Estimates, from a fitted model

As discussed, the ML-estimated elastic constant c44 of LaCu₅ is 19.1 GPa.